Surrogate-model predictions.

C6H4N2Se [P21/c] / ML-r2SCAN+rVV10 / electron band mass 4 m_e
TaGe2 on CdTe(110) / ML-r2SCAN / interfacial energy per unit area (γ_int) 1.3 J/m2
amorphous Fe72B23Cr5 / ML-r2SCAN (remark: a learned potential made the glass) / density 7.2 g/cc
PuRh3Tl3S8 [R-3m] / ML-r2SCAN / predicted VBM–CBM gap 0.1 eV
Rb3CrCOF11 [P1] / ML-r2SCAN+rVV10 / K_0 19 GPa
ErGa3/InGaAs2 (001) interface / ML-r2SCAN / interfacial energy per unit area (γ_int) 0.1 J/m2
glassy Sn–Ge–Al–O (16.6 at.% Sn, 14.5 at.% Ge, 2.7 at.% Al and 66.2 at.% O) / ML-r2SCAN (remark: a learned potential made the glass) / ε_s 11
ZrRh3 on c-BN(001) / ML-r2SCAN with HSE06 band edges (remark: this method failed a lab check) / electron injection barrier 3.6 eV
Pd2Bi6Al5Ti5 [Fm-3m], (331) face / ML-r2SCAN / surface formation energy 0.7 J/m2
Sn4SiSe3 [I4/mmm] / ML-PBEsol / electrical resistivity at 300 K 45 micro-ohm cm
ZnSe (100) with a BaAu2O4 (112) overlayer / ML-r2SCAN+rVV10 with HSE06 band edges / barrier height for holes going from the film to the substrate -0.9 eV
P42/mnm IrO2(100) on P63/mmc K3As(0001), fit 2 / ML-r2SCAN+rVV10 with HSE06 band edges (remark: this method failed a lab check) / electron injection barrier 0.2 eV